Y5Fe3In2 (No. 199) was studied in ML-DFT (r2SCAN), where its formation energy equals -0.11 eV/atom.
Within ML-r2SCAN+rVV10 with HSE06 band edges, a Mo(As) center in Zn2InBiAs2Se2 (No. 72) (remark: further charges may be stable) is found to have a transition level above valence band (+1/0) of 0.27 eV.
Rb4CaBr6 (No. 167) was studied in ML-r2SCAN+rVV10, where its hole mass equals 9.4 m_e.
Sc4In5N2O2F27 (P-1) was studied in ML-hybrid DFT (HSE06), where its electronic permittivity equals 2.18.
Within ML-r2SCAN with HSE06's shift, 25.2Al2O3–42.5SiO2–17.3La2O3–15Na2O glass (mol%) (remark: a learned potential made the glass; this method failed a lab check) is found to have an estimated Tauc gap of 6.18 eV.
Within an ML model of a dielectric-dependent hybrid+SOC, the CaSnO3/CaTiO3 interface, coherently strained to (001)-oriented LaAl0.75Sc0.25O3 (remark: this method failed a lab check) is found to have a hole barrier from the first layer into the second of -0.85 eV.
ordered YMg1.75Hg0.25S3 (No. 123) was studied in ML-DFT (r2SCAN), where its formation energy equals -1.80 eV/atom.
Y solute in Ag at 450 K was studied in ML-DFT (r2SCAN), where its free energy of segregation to grain boundaries equals -0.45 eV.